Zr4Mn6Ga2Fe2Co3 [No. 8], (100) surface plane / ML-r2SCAN / surface energy σ: 2.0 J m-2
Lu4Al2C4O [No. 12], (100) surface plane / ML-r2SCAN / surface energy σ: 1.5 J m-2
La4Ag3Mn [No. 25], (110) surface plane / ML-r2SCAN / surface energy σ: 0.8 J m-2
Pd2AuGa [No. 69], (031) surface plane / ML-r2SCAN / surface energy σ: 1.2 J m-2
Hf3TaNb4 [No. 6], (101) surface plane / ML-r2SCAN / surface energy σ: 2.1 J m-2
ZrGeO4 [No. 136], (100) surface plane / ML-r2SCAN / surface energy σ: 1.0 J m-2
NaBiSe2 [Fd-3m], (210) surface / ML-r2SCAN+rVV10 / surface energy σ: 0.5 J m-2
Hf4MgS2 [No. 63], (010) surface plane / ML-r2SCAN+rVV10 / surface energy σ: 1.4 J m-2
ScCoGa [No. 12], (010) surface plane / ML-r2SCAN / surface energy σ: 1.7 J m-2
Ga2Mg7 [No. 166], (0001) surface plane / ML-r2SCAN / surface energy σ: 0.6 J m-2
LaDyAl2O6 [No. 31], (210) surface plane / ML-r2SCAN / surface energy σ: 1.6 J m-2
Ra3In4O9 [No. 166], (01-18) surface plane / ML-r2SCAN / surface energy σ: 0.9 J m-2